Estimated by a model fitted to DFT

According to ML-estimated r²SCAN+rVV10, orthorhombic MgSiN2(100) covered by hexagonal CuS(0001) (remark: this method failed a lab check: work of separation) has a separation work of 1.5 J/m^2.